calcium manganese oxide CaMnO$_{4}$ (Pc) by ML-HSE06 => hole mass 6.5 m_e
K2GeTe2 (Cmc21) by an ML model of an optimally tuned hybrid with spin-orbit coupling => predicted bandgap energy 1.97 eV